Predictions of a model fitted to DFT for known or invented materials

According to ML-r2SCAN+rVV10 with HSE06 band edges, TiAl(101) in contact with SnO₂(100) has a Φ_Bn of -0.57 eV.

According to ML-r2SCAN+rVV10 with HSE06 band edges, Ni(111) in contact with SrO(110) has a Φ_Bn of 1.85 eV.